| Formula | Theory | Remark | Result |
|---|---|---|---|
| InₓAl₁₋ₓAs (x = 0.375)–HgₓZn₁₋ₓSe (x = 0.5625) heterointerface, pseudomorphic on Au(110) | ML-HSE06+SOC | this method failed a lab check | valence band discontinuity ΔEv (positive if higher in In₀.₃₇₅Al₀.₆₂₅As) 0.10 eV |
| In₀.₃₇₅Ga₀.₆₂₅As₀.₈₇₅Sb₀.₁₂₅–In₀.₆₈₇₅Al₀.₃₁₂₅As₀.₆₂₅P₀.₃₇₅ heterointerface, pseudomorphic on Ge(110) | ML-HSE06+SOC | this method failed a lab check | valence band discontinuity ΔEv (positive if higher in In₀.₃₇₅Ga₀.₆₂₅As₀.₈₇₅Sb₀.₁₂₅) 0.49 eV |